# Learned estimates of DFT results for known or invented materials

Formula & Theory & Remark & Hole barrier from the first layer into the second [eV] \\
\hline
GaP/In$_{0.125}$Ga$_{0.875}$P heterojunction, strained to AlP (001) & ML-HSE06 with spin–orbit coupling & this method failed a lab check & -0.03 \\
GaSb/In0.5Ga0.5As0.9375Sb0.0625 on In0.25Al0.75Sb(001) & ML-HSE06 with spin–orbit coupling & this method failed a lab check & 0.27 \\
Hg0.375Zn0.625S/In0.375Al0.625As on GaAs(001) & ML-HSE06 with spin–orbit coupling & this method failed a lab check & -0.92 \\
Al$_{0.4375}$Ga$_{0.5625}$As/In$_{0.875}$Al$_{0.125}$P$_{0.8125}$Sb$_{0.1875}$ heterojunction, strained to InP (110) & ML-HSE06 with spin–orbit coupling & this method failed a lab check & -0.02 \\
In$_{0.625}$Ga$_{0.375}$P/In$_{0.1875}$Al$_{0.375}$Ga$_{0.4375}$As$_{0.75}$Sb$_{0.25}$ heterojunction, strained to In$_{0.25}$Ga$_{0.75}$As (001) & ML-HSE06 with spin–orbit coupling & this method failed a lab check & -0.60 \\
In0.25Ga0.75As/Al0.3125Ga0.6875As0.625P0.375 on Al0.9375Ga0.0625As(001) & ML-HSE06 with spin–orbit coupling & this method failed a lab check & 0.37 \\
Zn$_{0.1875}$Cd$_{0.8125}$Se/In$_{0.625}$Ga$_{0.375}$As heterojunction, strained to InP (001) & ML-HSE06 with spin–orbit coupling & this method failed a lab check & -0.77 \\
In0.5Ga0.5As/In0.25Ga0.75As0.25Sb0.75 on GaAs(001) & ML-HSE06 with spin–orbit coupling & this method failed a lab check & -0.84 \\
Zn$_{0.375}$Cd$_{0.625}$Se/In$_{0.6875}$Al$_{0.3125}$As heterojunction, strained to InAs (001) & ML-HSE06 with spin–orbit coupling & this method failed a lab check & -0.65 \\
In$_{0.6875}$Ga$_{0.3125}$As/Al$_{0.9375}$Ga$_{0.0625}$Sb heterojunction, strained to AlAs$_{0.375}$Sb$_{0.625}$ (001) & ML-HSE06 with spin–orbit coupling & this method failed a lab check & -0.36 \\
InAs$_{0.625}$P$_{0.375}$/Ge$_{0.96875}$Sn$_{0.03125}$ heterojunction, strained to GaAs (110) & ML-HSE06 with spin–orbit coupling & this method failed a lab check & -0.41 \\
InAs/Al$_{0.875}$Ga$_{0.125}$Sb heterojunction, strained to In$_{0.375}$Ga$_{0.625}$Sb (110) & ML-HSE06 with spin–orbit coupling & this method failed a lab check & -0.17 \\
GaAs$_{0.125}$Sb$_{0.875}$/AlAs$_{0.4375}$Sb$_{0.5625}$ heterojunction, strained to InP (001) & ML-HSE06 with spin–orbit coupling & this method failed a lab check & 0.77 \\
GaSb/GaAs$_{0.25}$Sb$_{0.75}$ heterojunction, strained to InP (001) & ML-HSE06 with spin–orbit coupling & this method failed a lab check & 0.21 \\
AlAs$_{0.5}$P$_{0.5}$/In$_{0.125}$Ga$_{0.875}$As heterojunction, strained to GaP (001) & ML-HSE06 with spin–orbit coupling & this method failed a lab check & -0.98 \\
GaAs$_{0.9375}$P$_{0.0625}$/In$_{0.4375}$Al$_{0.5625}$As$_{0.1875}$P$_{0.8125}$ heterojunction, strained to In$_{0.375}$Al$_{0.625}$As (001) & ML-HSE06 with spin–orbit coupling & this method failed a lab check & 0.66 \\
AlSb/InAs$_{0.6875}$Sb$_{0.3125}$ heterojunction, strained to InAs (001) & ML-HSE06 with spin–orbit coupling & this method failed a lab check & -0.15 \\
GaAs$_{0.25}$P$_{0.75}$/Zn$_{0.375}$Cd$_{0.625}$S heterojunction, strained to GaAs (001) & ML-HSE06 with spin–orbit coupling & this method failed a lab check & 1.23 \\
In0.25Ga0.75As0.3125Sb0.6875/AlAs0.5625Sb0.4375 on Al0.1875Ga0.8125Sb(001) & ML-HSE06 with spin–orbit coupling & this method failed a lab check & 0.48 \\
AlAs0.25P0.75/In0.625Ga0.375As on InP(001) & ML-HSE06 with spin–orbit coupling & this method failed a lab check & -0.57 \\
In$_{0.8125}$Ga$_{0.1875}$P/ZnS$_{0.4375}$Te$_{0.5625}$ heterojunction, strained to InP (110) & ML-HSE06 with spin–orbit coupling & this method failed a lab check & -0.03 \\
In$_{0.4375}$Al$_{0.375}$Ga$_{0.1875}$As/In$_{0.8125}$Ga$_{0.1875}$As$_{0.625}$P$_{0.375}$ heterojunction, strained to InP (001) & ML-HSE06 with spin–orbit coupling & this method failed a lab check & -0.07 \\
AlAs$_{0.875}$P$_{0.125}$/Si$_{0.09375}$Ge$_{0.90625}$ heterojunction, strained to GaAs$_{0.5625}$Sb$_{0.4375}$ (110) & ML-HSE06 with spin–orbit coupling & this method failed a lab check & -1.17 \\
Al$_{0.5625}$Ga$_{0.4375}$As$_{0.625}$P$_{0.0625}$Sb$_{0.3125}$/Hg$_{0.125}$Mg$_{0.875}$S$_{0.125}$Se$_{0.875}$ heterojunction, strained to Hg$_{0.4375}$Cd$_{0.5625}$S (110) & ML-HSE06 with spin–orbit coupling & this method failed a lab check & 1.72 \\
In$_{0.5625}$Ga$_{0.4375}$P/Hg$_{0.25}$Zn$_{0.75}$S$_{0.0625}$Se$_{0.9375}$ heterojunction, strained to InP (001) & ML-HSE06 with spin–orbit coupling & this method failed a lab check & 0.25 \\
In$_{0.125}$Al$_{0.875}$N/In$_{0.3125}$Al$_{0.4375}$Ga$_{0.25}$N heterojunction, strained to GaN (0001) & ML-HSE06 with spin–orbit coupling & this method failed a lab check & -0.53 \\
Ge/Si$_{0.59375}$Ge$_{0.40625}$ heterojunction, strained to GaAs (001) & ML-HSE06 with spin–orbit coupling & this method failed a lab check & 0.40 \\
In$_{0.625}$Ga$_{0.375}$P/InAs$_{0.8125}$P$_{0.1875}$ heterojunction, strained to In$_{0.9375}$Ga$_{0.0625}$P (001) & ML-HSE06 with spin–orbit coupling & this method failed a lab check & -0.40 \\
Al$_{0.25}$Ga$_{0.75}$As/Si$_{0.3125}$Ge$_{0.6875}$ heterojunction, strained to Al$_{0.625}$Ga$_{0.375}$P (001) & ML-HSE06 with spin–orbit coupling & this method failed a lab check & -0.46 \\
Al$_{0.1875}$Ga$_{0.8125}$As$_{0.25}$P$_{0.75}$/AlAs heterojunction, strained to AlAs$_{0.71}$Sb$_{0.29}$ (110) & ML-HSE06 with spin–orbit coupling & this method failed a lab check & 0.28 \\
AlP/In$_{0.4375}$Al$_{0.1875}$Ga$_{0.375}$As$_{0.6875}$Sb$_{0.3125}$ heterojunction, strained to In$_{0.125}$Al$_{0.875}$Sb (001) & ML-HSE06 with spin–orbit coupling & this method failed a lab check & -0.56 \\
MgS$_{0.75}$Te$_{0.25}$/Al$_{0.125}$Ga$_{0.875}$As$_{0.8125}$P$_{0.1875}$ heterojunction, strained to AlAs$_{0.4375}$Sb$_{0.5625}$ (001) & ML-HSE06 with spin–orbit coupling & this method failed a lab check & -1.37 \\